Task: estimate the ML-G0W0 with spin-orbit coupling result for Ga5SbAs4 (Cmc21).
Answer: estimated band gap Eg 1.02 eV

Q: What does ML-r²SCAN give for Tl3Ni2F7 (Cmmm)?
A: The hole mass is 1.85 m_e.

Task: estimate the ML model of the study of a defect (r2SCAN+rVV10, against HSE06's band edges) result for the Tb_Hg defect in Mg₂HgO₃ (C2/m, no. 12) (remark: further charges may be stable).
Answer: defect formation energy for a midgap Fermi level, minimized over the allowed atomic chemical potentials 1.87 eV

Task: estimate the ML-r²SCAN result for the (10-1) surface of Sr4LuYGa2O10 (P-1).
Answer: surface energy per unit area 1.12 J m⁻²

Q: What does ML-r2SCAN+rVV10 give for non-crystalline La₀.₆₂Si₀.₃₈OxNy (N/(N+O) = 0.22) (remark: a learned potential made the glass)?
A: The mass density is 5.28 g/cm^3.

Q: What does ML-r2SCAN+rVV10 give for zircon-type TaBO₄ (110) on a cubic Ge (100) substrate, coincidence cell 3 (remark: this method failed a lab check)?
A: The ideal work of separation (W_sep) is 0.81 J m⁻².

Task: estimate the ML-HSE result for amorphous Ga54Se46 (remark: a learned potential made the glass).
Answer: estimated bandgap without tail states 2.33 eV

Q: What does ML-r²SCAN give for the IrSn–a-ZrO₂ interface, with 4.5 interfacial O atoms per nm² (remark: a learned potential made the glass; this method failed a lab check)?
A: The effective work function is 4.79 eV.

Q: What does ML-r²SCAN give for the (130) surface plane of Sc₄GaC₂ (Cmcm, no. 63)?
A: The workfunction is 3.56 eV.

Q: What does ML-HSE06 with spin–orbit coupling give for the Si/Al₀.₁₈₇₅Ga₀.₈₁₂₅As₀.₆₈₇₅P₀.₃₁₂₅ interface, coherently strained to (001)-oriented GaAs (remark: this method failed a lab check)?
A: The conduction band offset Ec(second layer) − Ec(first layer) is 0.83 eV.

Q: What does ML-r²SCAN give for the (0001) surface of La4In3 (R-3)?
A: The workfunction is 2.89 eV.

Q: What does ML-r²SCAN give for paired Ta-on-V and V-on-Ta antisites in V₃TaN₄ (Pm3̄m, no. 221) (charge: 0)?
A: The ΔE for site exchange of a nearby atom pair is 0.06 eV.

Q: What does ML-r2SCAN+rVV10 give for 1L PdSe₂ supported on 1T-TaS₂?
A: The unrelaxed separation energy per unit area is 0.29 J m⁻².

Q: What does ML-r2SCAN+rVV10 give for C13H3MnBr6F2N2S (P-1)?
A: The hole mass is 11.3 m_e.

Task: estimate the ML-r2SCAN+rVV10 result for Mg4Bi3N (Pm-3m).
Answer: bulk modulus 58 GPa

Task: estimate the ML-r²SCAN result for NaBa2IO6 (Fm-3m).
Answer: average electron effective mass 0.52 m_e

Task: estimate the ML-r2SCAN+rVV10 result for the (110) surface plane of ZnCdBi₂ (I4̄2d, no. 122).
Answer: workfunction 4.36 eV

Task: estimate the ML-HSE result for CaLaAgF₆ (P6̄, no. 174).
Answer: estimated band gap Eg 5.54 eV

Q: What does ML-r²SCAN give for YMg₇Ti₃Ni (P6̄m2, no. 187)?
A: The enthalpy of formation is 0.01 eV atom⁻¹.

Task: estimate the ML-r²SCAN result for the Y₅Si₃–InP (100) interface.
Answer: interfacial energy -1.21 J m⁻²

Q: What does ML-RPBE give for the (10-12) surface of LiCr2Ir3 (P-3m1)?
A: The H adsorption energy (RPBE) is -0.77 eV.

Task: estimate the ML-r2SCAN+rVV10 result for GeSeS₃ (C2/c, no. 15).
Answer: G-modulus 8.3 GPa

Q: What does ML-HSE give for CuIn₂Se₄ (I4̄, no. 82)?
A: The estimated band gap Eg is 0.00 eV.

Task: estimate the ML-r2SCAN+rVV10 result for Os (0001)/Si-terminated Ti₃SiC₂ (0001) (remark: this method failed a lab check).
Answer: separation work 4.66 J m⁻²